About these data: all values are estimated by a machine-learned model of the named method and are neither calculated nor measured. Some random noise has been added.

Checked the surrogate HSE06 binding energy for diamond with substitutional In sitting right next to the H-on-C substitution (remark: all defects neutral) and got 6.9 eV.
We consider one Bi atom in place of a host N atom in the first coordination shell of the H_i defect in wurtzite AlN, for which the surrogate HSE06 association energy (energy released on pairing, with all species neutral) is 0.6 eV.
The surrogate HSE06 value of the neutral binding energy (referenced to the two isolated neutral defects, positive if pairing is favoured) for the H interstitial and Ni at an interstitial site side by side in fluorite CeO2 is 1.15 eV.
We report the surrogate HSE06 defect-pair binding energy (all species neutral, positive for attraction) for a complex of one Sb atom in place of a host W atom and Ru on the W sublattice at nearest-neighbour separation in monolayer WS2 as 1.42 eV.
Question: For substitutional C on the B site paired with the Pd interstitial at nearest-neighbour distance in cubic BN, what is the pair dissociation energy (energy needed to split the neutral pair into isolated neutral defects) in surrogate HSE06? Answer: 3.09 eV.
The surrogate HSE06 number for the binding energy (neutral pair relative to its separate neutral parts, positive if bound) of the P_O substitutional defect next to the Cd-on-Mg substitution in rock-salt MgO is 0.9 eV.
For the nearest-neighbour pair of the Al adatom and one vanadium atom adsorbed on the sheet in monolayer MoTe2, the surrogate HSE06 defect binding energy (pair and separate parts all uncharged, positive means bound) is 2.5 eV.
Surrogate HSE06 | a single Zr atom replacing Ga in the first coordination shell of one Bi atom in place of a host Ga atom in GaAs (F-43m) | neutral-state binding energy | 0.8 eV
With the surrogate HSE06 functional, the defect-pair binding energy (all species neutral, positive for attraction) for the nearest-neighbour pair of one Sb atom in place of a host S atom and one Fe atom in an interstitial position in MoS2 (P63/mmc) works out to about 1.08 eV.
